Machine-learning estimates, not calculations

At the surrogate DFT-HSE06 level, Y on Hf's site next to interstitial Mn in monoclinic HfO2 (P21/c) (remark: shallow levels aren't counted) shows an E(+1/0) - E<sub>VBM</sub> of 3 eV.